Machine-learned estimates follow: all values approximate what the named method would give, and none is a calculation or measurement. Some random noise has been added.

With the ML-predicted r2SCAN functional, the relaxed adhesion energy (work per area to split the interface, minimized over which surface keeps the impurity) for AgMg(110) bonded to TiSi-terminated Ti5Si3(10-11) with 0.25 ML of fluorine in between (remark: not checked against measurements) works out to 1.72 J/m^2.
For the Sn(100)/Ni2B(101) interface after the addition of chlorine at a coverage of 0.88 ML (remark: not checked against measurements), the film-substrate work of separation (including relaxation, with the impurity remaining on the surface where it is more stable) expected from ML-predicted r2SCAN is about 0.54 J/m^2.
The ML-predicted r2SCAN relaxed separation work for the Ag(111)/WB(112) interface with 6.9 oxygen atoms per square nanometre (remark: not checked against measurements) is about 0.4 J/m^2.
Within the ML-predicted r2SCAN+rVV10 approximation, the impurity-modified work of separation for the Sn(100)/Hf-terminated SrHfO3(101) interface with sulfur at a coverage of 1/4 ML (remark: this method failed a lab check: a work of adhesion's change between two substrates) takes the value 0.7 J/m^2.
In this work, the relaxed interfacial work of separation for Al-terminated Ti2AlN(0001) covered first with a sheet density of 2.2e14 chlorine atoms per cm² and then with Ag(001) (remark: not checked against measurements) at the ML-predicted r2SCAN level is 1.0 J/m^2.
The ML-predicted r2SCAN+rVV10 data give the interfacial work of separation for Pd(001) deposited over an amount of chlorine equivalent to 0.44 ML on PtCoO2(01-12) (remark: this method has passed no lab check, and failed one on pairs that react) as 0.8 J/m^2.
The value we adopt for the ML-predicted r2SCAN relaxed adhesion energy (work per area to split the interface, minimized over which surface keeps the impurity) of a layer of Ga(010) on a substrate of 4H-structured SiC(11-20) with 7.5e14 magnesium atoms per square centimetre sandwiched between them (remark: not checked against measurements) is 1.4 J/m^2.
Method: ML-predicted r2SCAN; property: relaxed work of separation; structure: In(101) in contact with BaWO4(001) across an interface containing phosphorus at a coverage of 1.25 ML (remark: not checked against measurements); value: 0.01 J/m^2.
The ML-predicted r2SCAN+rVV10 result for the relaxed interfacial work of separation of Cr(110) on Ta-terminated tungsten carbide-structured TaN(0001) with 0.58 ML of hydrogen where the two meet (remark: this method has passed no lab check, and failed one on pairs that react) is about 3.5 J/m^2.
In this work, the film-substrate work of separation (including relaxation, with the impurity remaining on the surface where it is more stable) for Sb(0001) on ZnO(10-10) with an amount of zirconium equivalent to 2.00 ML between them (remark: this method failed a lab check: a work of adhesion's change between two substrates) at the ML-predicted r2SCAN+rVV10 level is 2.2 J/m^2.
What does ML-predicted r2SCAN give for the relaxed work of adhesion of a film of Cu(111) on N-terminated tungsten carbide-structured TaN(10-12) with carbon at a dose of 7.8e14 cm^-2 at the interface (remark: not checked against measurements)? 1.5 J/m^2.
